# Neural-network predictions (not calculations)

ML-HSE06 gives Nb2WO8 in Pmmn a predicted bandgap energy of 3.08 eV.

ML-r²SCAN predicts that the a-SiO2/a-HfO2 heterostructure with a ternary oxide interlayer of 75 cation% Sn and 25 cation% Eu (remark: a learned potential made the glass; this method failed a lab check; the HfO2 is largely crystalline) has a threshold voltage shift ΔVth of -0.118 V.